# Estimates from a network trained on simulations for materials that may not exist

compound  symmetry  system  theory  valence band maximum below the vacuum level [eV]
Pb6O10BiN(011) slab  Pmmn, orthorhombic  from the bulk band edges  ML-HSE06  5.8
AgMg2GaS4  I-42m  (001) surface, from the bulk band edges  ML-HSE06  7.8
Zn3HgTe4(102) slab  I-42m, tetragonal  from the bulk band edges  ML-r²SCAN+rVV10  5.3
Ba2Hf7O16  C2/m  (203) surface, from the bulk band edges  ML-HSE06  7.2
Ti2Sc2O7(10-1) slab  C2/m, monoclinic  from the bulk band edges  ML-r2SCAN  7.7
Th2COTe  Cccm  (131) surface, from the bulk band edges  ML-r²SCAN+U  3.9
VAg2F7(11-1) slab  C2/c, monoclinic  from the bulk band edges  ML-r2SCAN  7.4
CrMn3Li7O12(001) slab  Imma, orthorhombic  from the bulk band edges  ML-HSE06  6.3
thallium zinc phosphate(101) slab  P2_1, monoclinic  from the bulk band edges  ML-r2SCAN  6.5
Cu3P2O8(010) slab  Cmce, orthorhombic  from the bulk band edges  ML-r²SCAN+U  7.6
GeC2O6(011) slab  P2_1/c, monoclinic  from the bulk band edges  ML-r2SCAN  9.3
InCd2AgS4(112) slab  I-4, tetragonal  from the bulk band edges  ML-r2SCAN  6.1
KCO2N3(100) slab  P2_1/c, monoclinic  from the bulk band edges  ML-r2SCAN  6.3
PtMg4O6(01-12) slab  R-3c, rhombohedral  from the bulk band edges  ML-HSE06  5.5
GdCsGe24Te23S3(02-21) slab  R3, rhombohedral  from the bulk band edges  ML-r²SCAN+rVV10  4.9
NbAlBaO5(100) slab  C2/c, monoclinic  from the bulk band edges  ML-r2SCAN  6.2